Predictions of a model fitted to DFT for real and hypothetical materials (not first-principles results)

Au5Sn on diamond(111) | ML-r²SCAN with HSE06 band edges (remark: this method failed a lab check) | n-type Schottky barrier: 4.05 eV
trigonal Cl7SeV3 (space group P3) | ML-r²SCAN+U+rVV10 (remark: without LO-TO splitting) | ω_max(Γ): 374 cm-1
a-Ta30Sb23S47 | ML-DFT (r2SCAN) (remark: a learned potential made the glass) | static dielectric constant ε0: 20.9
Bi2NiSe4 (space group P42/ncm) | ML-hybrid DFT (HSE06) | formation energy: -0.35 eV/atom
S3Mo (space group Fm-3m) | ML-PBEsol + spin-orbit coupling | ρ(300 K): 42.4 micro-ohm cm
tetragonal AlBiNi2Ti2 (space group I-42d), Sn-on-Bi substitution (SnBi), Δμ at the growth limit of lowest defect ΔHf | ML-r²SCAN with HSE06 band edges (remark: further charges may be stable) | defect formation energy E^f for a mid-gap Fermi level: 0.34 eV
hexagonal CaCu2F8Sr (space group P63/mmc), at 300 kelvin | ML-DFT (r2SCAN) | lattice thermal conductivity κ_pure of isotopically pure material: 1.74 W/(m·K)
cubic copper tantalum selenide (100) covered by Nowotny–Juza lithium zinc nitride (110) | ML-r²SCAN+rVV10 with HSE06 band edges | ΔEv (LiZnN relative to Cu3TaSe4): 1.17 eV